# Machine-learning estimates

We ran ML-r2SCAN+rVV10 on amorphous Al37N32Y31 oxide (remark: a learned potential made the glass) and found that its mass density is 4.1 g/cm3. When La2Co3RuGe4 (P-4m2) is calculated with ML-r2SCAN, the E_form is -0.6 eV atom⁻¹.